Estimated by a model fitted to DFT

MAX-phase V₂GaC(0001) deposited on tetragonal Pd₄Se(110) by estimated r2SCAN+rVV10 → work of interfacial separation 5.24 J m-2
MgCu2-type ScNi₂(111) deposited on trigonal SrMg₂N₂(0001) by estimated r2SCAN+rVV10 (remark: this method failed a lab check: work of separation) → work of interfacial separation 1.84 J m-2
tetragonal Zr₂Si(001) deposited on α-CaF₂(111) by estimated r2SCAN+rVV10 (remark: this method failed a lab check: work of separation) → work of interfacial separation 0.85 J m-2
hexagonal MnTe(0001) deposited on tetragonal Ga₂AsP(100) [zincblende (110)] by estimated r2SCAN+rVV10 → work of interfacial separation 0.58 J m-2
cubic MgAg(110) deposited on orthorhombic perovskite NdRhO₃(001) by estimated r2SCAN+rVV10 (remark: this method failed a lab check: work of separation) → work of interfacial separation 2.6 J m-2
Pm-3m Ba3SnO(110) on P63/mmc Ti2InN(0001) by estimated r2SCAN+rVV10 → work of interfacial separation 1.13 J m-2
tetragonal MnPd(001) deposited on cubic ZnTe(100) by estimated r2SCAN+rVV10 (remark: this method failed a lab check: work of separation) → work of interfacial separation 1.71 J m-2
hexagonal Nb₂AlC(0001) deposited on tetragonal MgSiAs₂(100) by estimated r2SCAN+rVV10 (remark: this method failed a lab check: work of separation) → work of interfacial separation 3.42 J m-2